Machine-learning estimates, not calculations

- TiSi2-type RuAl2(001) on an orthorhombic SrCaSi(001) substrate: estimated r2SCAN+rVV10 ideal work of separation (W_sep) 1.87 J m⁻²